Output of a DFT surrogate for real and hypothetical materials.

At the ML-HSEsol level, ordered Mg<sub>0.25</sub>Hg<sub>0.25</sub>Cd<sub>0.5</sub>Se (I-42m) shows a clamped-ion dielectric permittivity ε(∞) of 6.11.
At the ML-r2SCANh level, GaNdS<sub>3</sub> (Pnma) shows a clamped-ion dielectric permittivity ε(∞) of 7.01.
At the ML-r2SCAN level, RhLaO<sub>3</sub> (Pnma) shows a clamped-ion dielectric permittivity ε(∞) of 9.1.
At the ML-r2SCANh level, Al<sub>4</sub>CdP<sub>4</sub>Se (R3m) shows a clamped-ion dielectric permittivity ε(∞) of 6.93.
According to ML-r2SCAN, AgNa<sub>2</sub>As (Cmcm) has a r2SCAN electronic dielectric constant of 9.6.
At the ML-HSE06 level, SnSr<sub>2</sub>CaS<sub>4</sub> (Imma) shows a clamped-ion dielectric permittivity ε(∞) of 5.67.
At the ML-HSE06 level, AuNbGe<sub>2</sub>O<sub>8</sub> (C2/m) shows a clamped-ion dielectric permittivity ε(∞) of 4.31.
According to ML-r2SCAN, CuAl3O5 (P21/c) has a r2SCAN electronic dielectric constant of 3.76.
At the ML-r2SCAN+rVV10 and PBEsol+U level, BiErTbSbS<sub>6</sub> (Pnma) shows a clamped-ion dielectric permittivity ε(∞) of 9.9.
According to ML-r2SCAN and r2SCAN+rVV10, TbTlS<sub>2</sub> (P1) has a clamped-ion dielectric permittivity ε(∞) of 6.95.
At the ML-r2SCAN level, Ga<sub>3</sub>AuO<sub>6</sub> (Pmc2<sub>1</sub>) shows a r2SCAN electronic dielectric constant of 4.50.
At the ML-r2SCAN level, TiGeTe<sub>4</sub> (Cmc2<sub>1</sub>) shows a r2SCAN electronic dielectric constant of 15.6.
According to ML-r2SCAN, CuGa<sub>6</sub>BO<sub>12</sub> (F-43m) has a clamped-ion dielectric permittivity ε(∞) of 5.37.
At the ML-r2SCAN level, In<sub>2</sub>TlKTeSe<sub>3</sub> (P4/mbm) shows a clamped-ion dielectric permittivity ε(∞) of 7.29.
At the ML-HSE06 level, Ba2CaC6S6N6 (R-3) shows a clamped-ion dielectric permittivity ε(∞) of 3.26.
According to ML-HSE06, AlLiF<sub>3</sub> (Pnma) has a clamped-ion dielectric permittivity ε(∞) of 2.21.
At the ML-HSE06 level, TiCa<sub>2</sub>O<sub>4</sub> (I4/mmm) shows a clamped-ion dielectric permittivity ε(∞) of 4.25.
According to ML-HSE06, NiVF6 (P-1) has a clamped-ion dielectric permittivity ε(∞) of 2.63.
According to ML-HSE06, RuTaSnO<sub>6</sub> (Cm) has a clamped-ion dielectric permittivity ε(∞) of 5.47.
At the ML-r2SCAN level, Ba<sub>2</sub>OTe (P4/nmm) shows a r2SCAN electronic dielectric constant of 4.84.
At the ML-HSE06, on the structure from HSEsol level, KNdV2S2O13 (C2/m) shows an ε<sub>∞</sub> (HSE06) of 2.97.
At the ML-r2SCAN level, Hf<sub>2</sub>Ga<sub>7</sub>NaN<sub>10</sub> (P3m1) shows a clamped-ion dielectric permittivity ε(∞) of 6.23.
According to ML-r2SCAN and HSE06, HgAg<sub>2</sub>SrF<sub>8</sub> (P-1) has a clamped-ion dielectric permittivity ε(∞) of 2.81.
According to ML-r2SCAN, LuCsF<sub>4</sub> (I4<sub>1</sub>/a) has a r2SCAN electronic dielectric constant of 2.24.
According to ML-HSE06, YInAc<sub>2</sub>O<sub>6</sub> (R3) has a clamped-ion dielectric permittivity ε(∞) of 4.00.
At the ML-r2SCAN+U and HSE06 level, CsFeCr<sub>2</sub>O<sub>8</sub> (P-3) shows a clamped-ion dielectric permittivity ε(∞) of 3.54.
According to ML-HSE06, MoGd<sub>3</sub>O<sub>7</sub> (Pnma) has a clamped-ion dielectric permittivity ε(∞) of 4.60.
At the ML-r2SCAN level, Zr<sub>2</sub>Tm<sub>2</sub>O<sub>7</sub> (Fd-3m) shows a clamped-ion dielectric permittivity ε(∞) of 4.43.
According to ML-r2SCAN, AgSi<sub>23</sub>O<sub>48</sub> (P1) has a r2SCAN electronic dielectric constant of 2.68.
According to ML-HSE06, RhScSe (F-43m) has a clamped-ion dielectric permittivity ε(∞) of 13.9.
According to ML-HSE06, on the structure from r2SCAN, Mn<sub>2</sub>Ni<sub>3</sub>O<sub>5</sub> (P2<sub>1</sub>/c) has a clamped-ion dielectric permittivity ε(∞) of 5.14.
According to ML-r2SCAN, NiZn<sub>2</sub>O<sub>3</sub> (P4<sub>2</sub>/mmc) has a r2SCAN electronic dielectric constant of 5.01.